Approximate values from a learned model for known or invented materials (not calculations):

We ran ML-r2SCAN with HSE06 band edges on an O vacancy defect (Vac_{O}) in orthorhombic RaCO3 (radium carbonate) [Pnma] (remark: further charges may be stable) and found that its acceptor ionization energy (0/-) is 5.85 eV.
When Li on Zn's site in Ba2ZnN2 [I4/mmm] is calculated with ML-r2SCAN with HSE06 band edges (remark: further charges may be stable), the acceptor ionization energy (0/-) is 0.20 eV.
When a Ru-for-Sb substitution (Ru_{Sb}) in chalcopyrite MgSnSb2 is calculated with ML-r2SCAN+rVV10 with HSE06 band edges (remark: further charges may be stable), the acceptor ionization energy (0/-) is 0.31 eV.
When an As interstitial (As_{i}) in monoclinic ScAsO4 (scandium arsenate) [P2/c] is calculated with ML-HSE06 (remark: further charges may be stable), the acceptor ionization energy (0/-) is 3.99 eV.
When an O vacancy defect (Vac_{O}) in brushite (CaHPO4·2H2O) is calculated with ML-r2SCAN with HSE06 band edges (remark: further charges may be stable), the acceptor ionization energy (0/-) is 6.17 eV.
We ran ML-HSE06 on a Nb-for-Zr substitution (Nb_{Zr}) in monoclinic ZrO2 (zirconia) [P2_1/c] (remark: further charges may be stable) and found that its acceptor ionization energy (0/-) is 4.38 eV.
We ran ML-HSE06 on a Nb-for-Mo substitution (Nb_{Mo}) in hexagonal MoTe2 (molybdenum ditelluride) [P6_3/mmc] (remark: further charges may be stable) and found that its acceptor ionization energy (0/-) is 0.17 eV.
When Ag on the Y site (Ag_{Y}) in rhombohedral Li3Y4AgSe2S6 [R3m] is calculated with ML-HSE06 (remark: further charges may be stable), the acceptor ionization energy (0/-) is 0.31 eV.